Properties predicted by machine learning for materials that may not exist (not first-principles results)

With ML-DFT (r2SCAN), we obtain for Si3As2O9 in I-43m a birefringence of 0.016.
Calculations on Ba2Pd(PO4)2 in C2/m with ML-hybrid DFT (HSE06) yield a birefringence of 0.109.
With ML-hybrid DFT (HSE06), we obtain for Hf3SnH2F12 in R3m a birefringence of 0.031.
Calculations on Ba2BiInS5 in Cmc2_1 with ML-hybrid DFT (HSE06) yield a birefringence of 0.213.
Calculations on Sr2CoTaO6 in C2/m with ML-r²SCAN+U and HSE06 yield a birefringence of 0.014.
Calculations on BiCrF6 in R-3 with ML-r²SCAN+U and HSE06 yield a birefringence of 0.032.
With ML-hybrid DFT (HSE06), we obtain for K3MgCo2F9 in P4/mmm a birefringence of 0.001.
Calculations on strontium chromite in Pm with ML-hybrid DFT (HSE06) yield a birefringence of 0.433.
With ML-r²SCAN+U and HSE06, we obtain for MnIn2F4 in I4/mmm a birefringence of 0.032.
With ML-r²SCAN and r²SCAN+rVV10, we obtain for Na3In3HfS8 in Fddd a birefringence of 0.305.
With ML-hybrid DFT (HSE06), we obtain for Cd(BF4)2 in C2/c a birefringence of 0.017.
Calculations on Zr3TiGe5RuO15 in P-1 with ML-hybrid DFT (HSE06) yield a birefringence of 0.169.
With ML-DFT (r2SCAN), we obtain for Sr2Cu2CdO2S2 in R3m a birefringence of 0.141.
With ML-DFT (r2SCAN), we obtain for Rb2HPO4 in Cmc2_1 a birefringence of 0.029.
With ML-r²SCAN+U and HSE06, we obtain for Ra3Co2O4Cl2 in I4/mmm a birefringence of 0.068.
With ML-hybrid DFT (HSE06), we obtain for GeFeIr2O6 in C2/c a birefringence of 0.304.